Approximate values from a learned model (not calculations).

When CrBiO4 (Cmcm) is calculated with ML-r²SCAN+U (remark: without LO-TO splitting), the maximum zone-center phonon frequency (no LO-TO splitting) is 914 cm-1.
When PdGe7V8O32 (Fmm2) is calculated with ML-PBEsol+U (remark: without LO-TO splitting), the maximum zone-center phonon frequency (no LO-TO splitting) is 828 cm-1.